Output of a DFT surrogate for possibly hypothetical materials (not first-principles results).

crystal, symmetry, case, functional, remark, result
MgIn7Sb8, F-43m, -, ML-r²SCAN, -, bulk modulus 42 GPa
Ag(110) (Fm-3m)/Sr3V2O8(0001) (R-3m) interface, -, -, ML-r2SCAN+rVV10 with HSE06 band edges, this method failed a lab check, electron barrier 1.9 eV
(103)-oriented LiBiSO4 surface, Cmcm, -, ML-r2SCAN+U, -, surface energy 0.3 J/m²
BaIn3AgSO9, P1, -, ML-r²SCAN, -, mean electron effective mass 0.4 electron masses
MgHg2Se3, Imm2, Li_Hg defect, "an ML model of the study of a defect (r2SCAN, against HSE06's band edges, with one trapped carrier's self-interaction removed)", further charges may be stable, "defect's formation energy in mid-gap, under the growth that favours it 0.4 eV"
Zr9Sc11Co14Rh4, P2/m, -, ML-r²SCAN, -, bulk modulus 120 GPa
EuHgH2, Cmcm, -, ML-r²SCAN, -, shear modulus 21 GPa
Au, I4/mmm, dilute V solute, ML-r²SCAN, -, heat of solution from its element -0.3 eV
Ni2CoPt, Fm-3m, -, ML-r²SCAN, -, predicted band gap 0.0 eV
amorphous Ge23S33Se27Te17, -, -, ML-r²SCAN, a learned potential made the glass, static dielectric constant 9
InSe(0001) (P-6m2) on a RbCl(100) (Fm-3m) substrate, -, -, ML-r2SCAN+rVV10 with HSE06 band edges, -, valence offset (film less substrate) 1.6 eV
Sr4ScAsS4, I4/mmm, (116) surface, ML-r²SCAN, -, ionization potential 3.4 eV